Estimated by a model fitted to DFT

{"compound": "I4/mcm Hf2Si(101) on I4/mmm In(101)", "method": "estimated r2SCAN+rVV10", "work of separation [J/m²]": 2.32}
{"compound": "fcc Co(110) on top of monoclinic Gd3BiO3(100)", "method": "estimated r2SCAN+rVV10", "remark": "this method failed a lab check: work of separation", "work of separation [J/m²]": 2.43}
{"compound": "hexagonal Ti(0001) on top of tetragonal Sn(110)", "method": "estimated r2SCAN+rVV10", "work of separation [J/m²]": 2.87}
{"compound": "orthorhombic LaRh(010) on top of orthorhombic TlAgTe(100)", "method": "estimated r2SCAN+rVV10", "remark": "this method failed a lab check: work of separation", "work of separation [J/m²]": 1.26}
{"compound": "Heusler Co2MnSn(110) on top of zircon-type ZrSiO4(100)", "method": "estimated r2SCAN+rVV10", "remark": "this method failed a lab check: work of separation", "work of separation [J/m²]": 1.28}
{"compound": "tetragonal FePt(101) on top of hexagonal Mg(10-11)", "method": "estimated r2SCAN+rVV10", "work of separation [J/m²]": 2.83}
{"compound": "F-43m CuBr(110) on Pbam Ca2SnO4(101)", "method": "estimated r2SCAN+rVV10", "work of separation [J/m²]": 0.73}
{"compound": "tetragonal TiAl3(001) on top of orthorhombic SrHfO3(010)", "method": "estimated r2SCAN+rVV10", "remark": "this method failed a lab check: work of separation", "work of separation [J/m²]": 1.63}
{"compound": "orthorhombic Ru5Si3(110) on top of tetragonal AgAuF4(110)", "method": "estimated r2SCAN+rVV10", "remark": "this method failed a lab check: work of separation", "work of separation [J/m²]": 2.01}
{"compound": "rhombohedral LaCuO3(11-20) on top of tetragonal CuInS2(110)", "method": "estimated r2SCAN+rVV10", "remark": "this method failed a lab check: work of separation", "work of separation [J/m²]": 1.42}
{"compound": "CsCl-type PrHg(111) on top of tetragonal Sr2ZnN2(001)", "method": "estimated r2SCAN+rVV10", "remark": "this method failed a lab check: work of separation", "work of separation [J/m²]": 1.36}
{"compound": "fcc Th(110) on top of orthorhombic TiGe2(001)", "method": "estimated r2SCAN+rVV10", "work of separation [J/m²]": 2.37}